A fitted model's guesses for materials that may not exist.

PtYSi (Pnma, No. 62) by ML-r²SCAN -> room-temperature resistivity 35 μΩ-cm